TlFeP3O9 (P1) by ML-r²SCAN+U shifted to the HSE06 gap -> refractive index at 589 nm 1.69
SnS (P6_3/m) by ML-r²SCAN+rVV10 shifted to the HSE06 gap -> refractive index at 589 nm 3.67
Sb2O2(SiO3) (Cm) by ML-r²SCAN+rVV10 shifted to the HSE06 gap -> refractive index at 589 nm 1.98
BiGeS (Pca2_1) by ML-r²SCAN shifted to the HSE06 gap -> refractive index at 589 nm 4.87
Ta3SeBr7 (P3m1) by ML-r²SCAN+rVV10 shifted to the HSE06 gap -> refractive index at 589 nm 2.57
Tl(SeH)Se (Pc) by ML-r²SCAN+rVV10 shifted to the HSE06 gap -> refractive index at 589 nm 3.26
Fr3K3Ca3Ge2Br16 (I4/mmm) by ML-r²SCAN+rVV10 shifted to the HSE06 gap -> refractive index at 589 nm 1.94
NaCs(NO3)2 (C2/c) by ML-r²SCAN shifted to the HSE06 gap -> refractive index at 589 nm 1.59
C16H15Br3Te2 (Cc) by ML-r²SCAN+rVV10 shifted to the HSE06 gap -> refractive index at 589 nm 2.22
NiCo3Sn2(PO4)6 (P2_1/c) by ML-r²SCAN+U shifted to the HSE06 gap -> refractive index at 589 nm 1.80
TlMgS2 (Pm) by ML-r²SCAN shifted to the HSE06 gap -> refractive index at 589 nm 2.81
RuMo2Se4 (P1) by ML-r²SCAN+rVV10 shifted to the HSE06 gap -> refractive index at 589 nm 4.23
RhHgF6 (C2/c) by ML-r²SCAN shifted to the HSE06 gap -> refractive index at 589 nm 1.97
CsTl2AlF6 (R-3m) by ML-r²SCAN shifted to the HSE06 gap -> refractive index at 589 nm 1.67
RbSbSeTe (P-1) by ML-r²SCAN+rVV10 shifted to the HSE06 gap -> refractive index at 589 nm 3.38
Li4Si2GeTeS8 (P-1) by ML-r²SCAN shifted to the HSE06 gap -> refractive index at 589 nm 2.44
K3Co4As3P4Pb3O29 (P-1) by ML-r²SCAN shifted to the HSE06 gap -> refractive index at 589 nm 1.90
LiSbS3 (R-3) by ML-r²SCAN+rVV10 shifted to the HSE06 gap -> refractive index at 589 nm 3.02
PtGa2SiS6 (C2/m) by ML-r²SCAN+rVV10 shifted to the HSE06 gap -> refractive index at 589 nm 2.65
CaSiO3 (C2/m) by ML-r²SCAN shifted to the HSE06 gap -> refractive index at 589 nm 1.67
Rb4MgCl6 (R-3c) by ML-r²SCAN+rVV10 shifted to the HSE06 gap -> refractive index at 589 nm 1.62
Cd6In7Ga7O24 (Pnma) by ML-r²SCAN shifted to the HSE06 gap -> refractive index at 589 nm 2.37
Na2LuP2O7 (C2/c) by ML-r²SCAN shifted to the HSE06 gap -> refractive index at 589 nm 1.63
Eu2Be2GeO7 (P-42_1m) by ML-r²SCAN shifted to the HSE06 gap -> refractive index at 589 nm 1.90